# Estimates from a network trained on simulations for real and hypothetical materials

tetragonal La2ZnNi3Ge4 [No. 86]; ML-DFT (r2SCAN); magnetization: 0.029 T
amorphous Fe0.65B0.23Hf0.12; ML-DFT (r2SCAN) (remark: a learned potential made the glass); mean coordination number (MCN): 12.0
monoclinic AgSbSO2F6 [No. 14]; ML-r²SCAN shifted to the HSE06 gap; refractive index at 589 nm: 1.58
Ga0.25Al0.75As/In0.375Al0.5625Ga0.0625P heterojunction on a (001) GaAs substrate; ML-HSE06 + spin-orbit coupling; predicted band gap E_g of the first layer: 1.97 eV
monoclinic Zn6Ni2As2S5 [No. 4]; ML-r²SCAN+rVV10; maximum magnetic moment on an individual atom: 1.13 μB
rhombohedral SrMg2O3 [No. 146]; ML-DFT (r2SCAN); ε_ionic: 9.0
rhombohedral Rb4BeP2 [No. 166]; ML-r²SCAN+rVV10 and r²SCAN; binding energy of the electron polaron: 35 meV
Cr3IrPt2Sn3 [P-62m]; ML-DFT (r2SCAN); minimum reflectance of the dip: 42.8 %